Estimates for ideal, clean interfaces

surrogate r2SCAN+rVV10 predicts that a film of body-centered cubic V(110) on monoclinic In2Ge2O7(010) (remark: this method failed a lab check: work of separation) has a work of separation of 3.1 J/m².
surrogate r2SCAN+rVV10 gives Ibam Ti6Ge5(010) on P63/mmc Mo2GaC(0001) a work of separation of 4.3 J/m².
surrogate r2SCAN+rVV10 gives a film of antifluorite Ir2P(111) on delafossite PtCoO2(01-12) a work of separation of 2.3 J/m².
surrogate r2SCAN+rVV10 predicts that a film of CuAu-type NbIr(100) on monoclinic TaS3(10-2) has a work of separation of 2.8 J/m².
surrogate r2SCAN+rVV10 predicts that a film of hexagonal NbAu2(11-20) on trigonal Si3N4(10-10) (remark: this method failed a lab check: work of separation) has a work of separation of 2.5 J/m².
surrogate r2SCAN+rVV10 predicts that a film of cubic AuZn(100) on tetragonal CoSn2(100) has a work of separation of 2 J/m².
surrogate r2SCAN+rVV10 predicts that a film of hexagonal Ta2AlC(0001) on orthorhombic HfSi(110) has a work of separation of 4 J/m².
surrogate r2SCAN+rVV10 gives a film of tetragonal CuAu(101) on tetragonal Ti3Ge(110) a work of separation of 2.9 J/m².
surrogate r2SCAN+rVV10 gives Pt3Sn(111) on Al-ended Nb2AlC(0001) (211 MAX structure) (remark: this method has passed no lab check, and failed one on pairs that react) a work of separation of 4 J/m².
surrogate r2SCAN+rVV10 gives a film of 3C-Ag(100) on cubic RbCl(110) (remark: this method failed a lab check: work of separation) a work of separation of 0.4 J/m².
surrogate r2SCAN+rVV10 gives Pm-3m LaPd3(111) on Fm-3m ErSb(100) a work of separation of 1.8 J/m².